Machine-learning estimates, not calculations

* ZrO2(100) (Pca21) deposited on GdGaO3(100) (Pnma): estimated r²SCAN+rVV10 work of separation 2.2 J/m^2
* NdNbO4(010) (C2/c) deposited on InP(110) (F-43m): estimated r²SCAN+rVV10 work of separation 0.5 J/m^2
* R-3m PtCoO2(0001) on P6/mmm YSi2(10-11): estimated r²SCAN+rVV10 work of separation 5.23 J/m^2
* P-3m1 PdTe2(0001) on Fm-3m Ir(110): estimated r²SCAN+rVV10 work of separation 2.69 J/m^2
* CaSO4(010) (Cmcm) deposited on Bi12GeO20(100) (I23): estimated r²SCAN+rVV10 work of separation 0.46 J/m^2
* NiMnSb(100) (F-43m) deposited on NaBiO3(0001) (R-3): estimated r²SCAN+rVV10 (remark: this method failed a lab check: work of separation) work of separation 3.59 J/m^2
* Pt(111) (Fm-3m) deposited on LaRh(111) (Cmcm): estimated r²SCAN+rVV10 work of separation 3.68 J/m^2
* PtCoO2(11-20) (R-3m) deposited on LiH(100) (Fm-3m): estimated r²SCAN+rVV10 (remark: this method failed a lab check: work of separation) work of separation 1.87 J/m^2
* Ce(111) on LaGaO3(010) (orthorhombic perovskite structure): estimated r²SCAN+rVV10 (remark: this method failed a lab check: a work of adhesion's change between two substrates) work of separation 3.87 J/m^2
* Rh(001)/KCl(110) (rock salt type): estimated r²SCAN+rVV10 (remark: this method failed a lab check: a work of adhesion's change between two substrates) work of separation 0.7 J/m^2
* Ga(010)/ZrO2(210) (polar orthorhombic hafnia structure): estimated r²SCAN+rVV10 (remark: this method failed a lab check: a work of adhesion's change between two substrates) work of separation 0.84 J/m^2
* Pm-3m NdB6(111) on R-3m PtTe(0001): estimated r²SCAN+rVV10 work of separation 0.7 J/m^2
* Pd(111) on BaO(110) (rock salt structure): estimated r²SCAN+rVV10 (remark: this method failed a lab check: a work of adhesion's change between two substrates) work of separation 1.4 J/m^2
* Pm-3m Pd3Sn(110) on P-3m1 CaMg2As2(10-11): estimated r²SCAN+rVV10 (remark: this method failed a lab check: work of separation) work of separation 1.83 J/m^2
* Mo(111) (Im-3m) deposited on SnSb2Te4(0001) (R-3m): estimated r²SCAN+rVV10 (remark: this method failed a lab check: work of separation) work of separation 2.14 J/m^2
* BaAu2P4(001) (Fddd) deposited on CaTiO3(001) (Pnma): estimated r²SCAN+rVV10 work of separation 0.76 J/m^2
* PtCoO2(01-12) (R-3m) deposited on Zr3Al3C5(0001) (P63/mmc): estimated r²SCAN+rVV10 work of separation 3.18 J/m^2
* Pnnm Zr2Se(010) on P63/mmc PdTe(0001): estimated r²SCAN+rVV10 work of separation 2.92 J/m^2
* ZrGe2(001) (Cmcm) deposited on WB(001) (I41/amd): estimated r²SCAN+rVV10 work of separation 2.79 J/m^2
* Ir(111)/LaAlO3(10−14) (rhombohedral perovskite type): estimated r²SCAN+rVV10 (remark: this method failed a lab check: a work of adhesion's change between two substrates) work of separation 1.45 J/m^2
* TiW(110) (Fd-3m) [bcc (110)] deposited on YNi2(111) (Fd-3m): estimated r²SCAN+rVV10 work of separation 3.38 J/m^2
* TaRuSb(110) (F-43m) deposited on AlSb(110) (F-43m): estimated r²SCAN+rVV10 work of separation 2.31 J/m^2
* Fe(110)/MoSi2(101) (molybdenum disilicide type): estimated r²SCAN+rVV10 (remark: this method has passed no lab check, and failed one on pairs that react) work of separation 4.13 J/m^2
* Ba3SnO(111) (Pm-3m) deposited on CdCl2(0001) (R-3m): estimated r²SCAN+rVV10 (remark: this method failed a lab check: work of separation) work of separation 1.16 J/m^2
* TaSi2(0001) (P6422) deposited on Mg3Sb2(0001) (P-3m1): estimated r²SCAN+rVV10 (remark: this method failed a lab check: work of separation) work of separation 1.89 J/m^2
* Ibam V6Si5(110) on R-3 ZnGeO3(0001): estimated r²SCAN+rVV10 (remark: this method failed a lab check: work of separation) work of separation 1.25 J/m^2
* Pd3S(111) (Cmcm) deposited on PtCoO2(01-12) (R-3m): estimated r²SCAN+rVV10 work of separation 2 J/m^2
* Pd5B2(201) (C2/c) deposited on TaNi3(100) (Pmmn): estimated r²SCAN+rVV10 work of separation 3.89 J/m^2
* VP(10-10) (P63/mmc) deposited on LaCu2(10-10) (P6/mmm): estimated r²SCAN+rVV10 work of separation 2.66 J/m^2
* P63/mmc Ti2InN(0001) on Pnnm CaBr2(110): estimated r²SCAN+rVV10 (remark: this method failed a lab check: work of separation) work of separation 0.87 J/m^2
* Pm-3m FeRh(110) on P6/mmm NbB2(10-11): estimated r²SCAN+rVV10 work of separation 4.1 J/m^2
* YbIn(111) (Pm-3m) deposited on TiIr3(111) (Pm-3m): estimated r²SCAN+rVV10 work of separation 3.39 J/m^2